Zr2TaAl6Sn (space group P-62m, no. 189) by ML-r2SCAN -> shear modulus 64 GPa
MoSi2 (110)/ML α-In2Se3 (tetrahedral In down) contact by ML-r²SCAN+rVV10 -> unrelaxed work of separation 1.41 J/m²
Tl2BeSnTe4 (space group P21/c) by ML-r²SCAN+rVV10 -> mean electron effective mass 0.47 m_e
PtAs (10-10) (space group P-6m2, no. 187) by ML-r2SCAN -> surface energy 0.61 J/m2
MoPd14Cu (space group P4/mmm) by ML-r2SCAN -> plasma frequency 3.78 eV
KLiS (001) (space group P4/nmm, no. 129) by ML-r²SCAN+rVV10 -> surface energy 0.28 J/m2
Er2V3Cu (10-14) (space group R-3m, no. 166) by ML-RPBE -> adsorption energy of H by RPBE -0.84 eV
CuGaS2 (010) (space group Pna21, no. 33) by ML-r2SCAN -> ionization energy 5.44 eV